# ML estimates (not simulated directly)

At the ML-r2SCAN+rVV10 level, Na3Li2Cr5Te12As8 [Cm] shows a ħω_p of 1.28 eV.
According to ML-r2SCAN, MnPd8Al2 [C2/m] has a ħω_p of 4.02 eV.
According to ML-r2SCAN, Pt2CuAl6 [P-3m1] has a ħω_p of 7.23 eV.
According to ML-r2SCAN+rVV10, from the Fermi surface, Pt2Se3 [Pmmn] has an average plasma frequency of 2.33 eV.
According to ML-r2SCAN+rVV10, MgZr3 [Pm-3m] has a ħω_p of 3.64 eV.
According to ML-r2SCAN, Mg3Zn5Mo2Pd10 [P-3m1] has a ħω_p of 3.53 eV.
At the ML-r2SCAN+rVV10 level, AgCu3Sb4 [I4/mmm] shows a ħω_p of 7.15 eV.
At the ML-r2SCAN level, Mg3Sc3Ti5In6Co3 [Pmm2] shows a ħω_p of 1.71 eV.
At the ML-r2SCAN level, Ca2LaSiRh3 [C2/m] shows a ħω_p of 2.81 eV.
According to ML-r2SCAN, Mg2Ti2CuAu [F-43m] has a ħω_p of 2.15 eV.
At the ML-r2SCAN+rVV10 level, La3SbAs2 [Immm] shows a ħω_p of 0.78 eV.
At the ML-r2SCAN level, SrNiGaAg [R3m] shows a ħω_p of 5.37 eV.